Surrogate-model predictions

monoclinic Pt₃Si(110)/tetragonal NbTe₄(100) stack by surrogate r²SCAN+rVV10 → work of separation 1.35 J/m²
rhombohedral Sb(0001)/cubic Co(111) stack by surrogate r²SCAN+rVV10 → work of separation 1.69 J/m²
P63/mmc Tb(0001) on Fddd RuAl2(001) by surrogate r²SCAN+rVV10 (remark: this method failed a lab check: work of separation) → work of separation 3.08 J/m²
cubic V₃Sn(100)/tetragonal Nb₅Se₄(110) stack by surrogate r²SCAN+rVV10 → work of separation 1.92 J/m²
cubic Nb(110)/tetragonal MoSi₂(001) stack by surrogate r²SCAN+rVV10 → work of separation 4.49 J/m²
cubic Co₂FeAl(110)/cubic Mg₂Sn(110) stack by surrogate r²SCAN+rVV10 (remark: this method failed a lab check: work of separation) → work of separation 2.26 J/m²
Fm-3m TiC(100) on Pm-3m BaSnO3(100) by surrogate r²SCAN+rVV10 (remark: this method failed a lab check: work of separation) → work of separation 2.55 J/m²
film of Cd(0001) on B-terminated MoB₂(0001) (rhombohedral MoB₂ structure) by surrogate r²SCAN+rVV10 (remark: this method has passed no lab check, and failed one on pairs that react) → work of separation 1.44 J/m²
hexagonal Nb₃Te₄(101̄0)/cubic Co(111) stack by surrogate r²SCAN+rVV10 → work of separation 1.86 J/m²
film of Pd(001) on B-terminated YB₂(0001) (aluminium diboride structure) by surrogate r²SCAN+rVV10 (remark: this method has passed no lab check, and failed one on pairs that react) → work of separation 5.12 J/m²
cubic YZn(111)/cubic ZrRh₃(111) stack by surrogate r²SCAN+rVV10 → work of separation 3.61 J/m²
tetragonal Nb₃Si(100)/tetragonal Hf₃Te₂(001) stack by surrogate r²SCAN+rVV10 → work of separation 1.43 J/m²